Ca$_{2}$Mg$_{2}$CuP$_{3}$ (space group #194) / ML-r²SCAN / static dielectric constant: 15.3